Estimated by a model fitted to DFT

* silicon, nearest-neighbour pair of one Cl atom in an interstitial position and substitutional Au on the Si site: estimated HSE06 binding energy (positive if they attract) (Au_Si(-1) + Cl_i(0) → Au_Si–Cl_i(-1)) 1.43 eV